{"compound": "orthorhombic MgPd6Ti5", "space_group": "No. 71", "method": "ML-DFT (r2SCAN)", "unscreened free-carrier plasma energy ħω_p [eV]": 3.08}